Surrogate-model predictions

ML-predicted HSE gives Ni at an interstitial site adjacent to Co at an interstitial site (Ni$_{i}$–Co$_{i}$) in diamond cubic elemental silicon a binding energy (positive if they attract) (between neutral defects) of 0.18 eV.

ML-HSE gives La incorporated on the Al sublattice adjacent to Ga incorporated on the Al sublattice (LaAl–GaAl) in wurtzite aluminium nitride a binding energy (positive if they attract) (Fermi level at the conduction band's bottom) of 0.02 eV.

ML-estimated HSE gives Ta incorporated on the Al sublattice adjacent to F incorporated on the O sublattice (TaAl–FO) in theta-aluminum(III) oxide (C2/m) a binding energy (positive if they attract) (F_O(0) + Ta_Al(0) → F_O–Ta_Al(0)) of 1.37 eV.

ML-HSE gives Sn incorporated on the Si sublattice adjacent to Cl incorporated on the C sublattice (SnSi–ClC) in 4H-carborundum a binding energy (positive if they attract) (Cl_C(0) + Sn_Si(0) → Cl_C–Sn_Si(0)) of 0.36 eV.

surrogate HSE gives Hf incorporated on the Ge sublattice adjacent to C incorporated on the Ge sublattice (HfGe–CGe) in rutile germanium(IV) oxide a binding energy (positive if they attract) (Fermi level at the conduction band's bottom) of 0.43 eV.

ML-estimated HSE gives As on N's site next to interstitial Fe in wurtzite GaN (P63mc) a binding energy (positive if they attract) (between neutral defects) of 0.25 eV.

ML-estimated HSE gives Cu incorporated on the Y sublattice adjacent to Ca incorporated on the Y sublattice (CuY–CaY) in cubic yttrium sesquioxide a binding energy (positive if they attract) (Ca_Y(-1) + Cu_Y(+1) → Ca_Y–Cu_Y(0)) of 0.88 eV.

ML-HSE predicts that Co at an interstitial site adjacent to Ag incorporated on the B sublattice (Co$_{i}$–Ag$_{B}$) in cubic boron monoarsenide (F-43m) has a binding energy (positive if they attract) (between neutral defects) of 1.9 eV.

ML-predicted HSE gives Te incorporated on the O sublattice adjacent to Be incorporated on the Si sublattice (TeO–BeSi) in low quartz (silicon(IV) oxide) a binding energy (positive if they attract) (Be_Si(+1) + Te_O(+2) → Be_Si–Te_O(+3)) of 6.64 eV.

ML-HSE gives Mg incorporated on the Ti sublattice adjacent to Li incorporated on the Sr sublattice (MgTi–LiSr) in antiferrodistortive strontium titanium trioxide a binding energy (positive if they attract) (Fermi level at the host's own trapped hole's level) of 0.61 eV.

ML-HSE gives interstitial C next to interstitial O in wurtzite ZnO (P63mc) a binding energy (positive if they attract) (C_i(+1) + O_i(0) → C_i–O_i(+1)) of 0.92 eV.

ML-predicted HSE gives Ta incorporated on the Hf sublattice adjacent to As incorporated on the O sublattice (TaHf–AsO) in monoclinic hafnium(IV) oxide (P2$_1$/c) a binding energy (positive if they attract) (As_O(+2) + Ta_Hf(+1) → As_O–Ta_Hf(+3)) of -0.12 eV.

surrogate HSE predicts that a defect pair of an As substitutional on B and a Zn substitutional on B in hexagonal boron nitride has a binding energy (positive if they attract) (As_B(+1) + Zn_B(-1) → As_B–Zn_B(0)) of 1.25 eV.

estimated HSE gives As incorporated on the Ce sublattice adjacent to Al incorporated on the Ce sublattice (AsCe–AlCe) in ceria (ceric oxide) a binding energy (positive if they attract) (Al_Ce(+2) + As_Ce(+1) → Al_Ce–As_Ce(+3)) of 0.54 eV.

surrogate HSE gives As on O's site next to Zn on Al's site in rhombohedral LaAlO3 (R-3c) a binding energy (positive if they attract) (As_O(-1) + Zn_Al(-1) → As_O–Zn_Al(-2)) of 0.06 eV.

estimated HSE predicts that Ni at an interstitial site adjacent to Ti incorporated on the In sublattice (Ni$_{i}$–Ti$_{In}$) in bixbyite diindium trioxide has a binding energy (positive if they attract) (Fermi level at mid-gap) of -0.56 eV.

ML-HSE predicts that Sr on Zn's site next to interstitial C in zinc-blende ZnSe (F-43m) has a binding energy (positive if they attract) (Sr_Zn(0) + C_i(+2) → Sr_Zn–C_i(+2)) of 0.35 eV.

surrogate HSE predicts that O at a substitutional site adjacent to Ga at a substitutional site (OC–GaC) in carbon (C) (Fd-3m) has a binding energy (positive if they attract) (between neutral defects) of 5.39 eV.

ML-estimated HSE predicts that Y incorporated on the Mo sublattice adjacent to Se incorporated on the S sublattice (YMo–SeS) in molybdenite (moly disulfide) (P6$_3$/mmc) has a binding energy (positive if they attract) (between neutral defects) of -0.01 eV.

ML-HSE gives Ga on Sn's site next to Mo on Sn's site in alpha-SnO (P4/nmm) a binding energy (positive if they attract) (Ga_Sn(-1) + Mo_Sn(+2) → Ga_Sn–Mo_Sn(+1)) of 0.53 eV.

ML-estimated HSE gives a Zr vacancy adjacent to W incorporated on the Hf sublattice (VZr–WHf) in hafnium zirconate (HfZrO$_4$) (Pc) (an ordered alloy) a binding energy (positive if they attract) (between neutral defects) of 4.23 eV.

ML-predicted HSE predicts that Re incorporated on the Ga sublattice adjacent to N incorporated on the O sublattice (ReGa–NO) in monoclinic gallium sesquioxide has a binding energy (positive if they attract) (between neutral defects) of 1.89 eV.

ML-predicted HSE gives Ta incorporated on the Zn sublattice adjacent to La incorporated on the Zn sublattice (TaZn–LaZn) in zinc-blende ZnS a binding energy (positive if they attract) (La_Zn(+1) + Ta_Zn(+1) → La_Zn–Ta_Zn(+2)) of -0.24 eV.

surrogate HSE predicts that Na at an interstitial site adjacent to O incorporated on the As sublattice (Na$_{i}$–O$_{As}$) in zinc-blende gallium monoarsenide has a binding energy (positive if they attract) (O_As(-1) + Na_i(+1) → O_As–Na_i(0)) of 0.86 eV.

ML-HSE gives Al on Zr's site next to P on Zr's site in monoclinic ZrO2 (P21/c) a binding energy (positive if they attract) (Al_Zr(0) + P_Zr(+1) → Al_Zr–P_Zr(+1)) of 0.7 eV.

ML-predicted HSE gives Fe at an interstitial site adjacent to W incorporated on the Si sublattice (Fe$_{i}$–W$_{Si}$) in hafnium(IV) silicate (HfSiO$_4$) (I4$_1$/amd) a binding energy (positive if they attract) (W_Si(-2) + Fe_i(-2) → W_Si–Fe_i(-4)) of 0.86 eV.

surrogate HSE gives C on O's site next to interstitial Ni in Cu2O (Pn-3m) a binding energy (positive if they attract) (C_O(0) + Ni_i(+1) → C_O–Ni_i(+1)) of 1.29 eV.

surrogate HSE predicts that an O vacancy adjacent to Si incorporated on the Sn sublattice (VO–SiSn) in tetragonal rutile tin(IV) oxide has a binding energy (positive if they attract) (Si_Sn(0) + v_O(0) → Si_Sn–v_O(0)) of 0.13 eV.

ML-predicted HSE gives Ni at an interstitial site adjacent to As at a substitutional site (Ni$_{i}$–As$_{Ge}$) in germanium-I a binding energy (positive if they attract) (As_Ge(+1) + Ni_i(0) → As_Ge–Ni_i(+1)) of -0.01 eV.

estimated HSE predicts that C at an interstitial site adjacent to an O vacancy (C$_{i}$–V$_{O}$) in rutile (titanium(IV) oxide) has a binding energy (positive if they attract) (between neutral defects) of 1.34 eV.

surrogate HSE predicts that F at an interstitial site adjacent to P incorporated on the O sublattice (F$_{i}$–P$_{O}$) in hexagonal lanthanum sesquioxide (P-3m1) has a binding energy (positive if they attract) (between neutral defects) of 2.84 eV.

surrogate HSE gives an In vacancy adjacent to Cd incorporated on the Zn sublattice (VIn–CdZn) in indium gallium zinc oxide (InGaZnO$_4$) (P2/m) (an ordered alloy) a binding energy (positive if they attract) (Cd_Zn(+1) + v_In(0) → Cd_Zn–v_In(+1)) of 0.71 eV.